crystal	symmetry	functional	predicted E_gap [eV]
Ca2SrBa2O6	No. 95	ML-r2SCAN+U+rVV10	3.1
Co4Ge3Sb6Se3	No. 148	ML-r2SCAN meta-GGA	0.5
AlSc4LiS8	No. 216	ML-r2SCAN meta-GGA	1.5
U2Ti4Al43V8	Fd-3m	ML-r2SCAN meta-GGA	0.0
Ga2PtPd	No. 164	ML-r2SCAN meta-GGA	0.0
SrMg9Ga3	C2/m	ML-r2SCAN meta-GGA	0.0
Zr2CoGe	P21/m	ML-r2SCAN meta-GGA	0.0
Ag9Fe2Zr4Mg	No. 146	ML-r2SCAN meta-GGA	0.0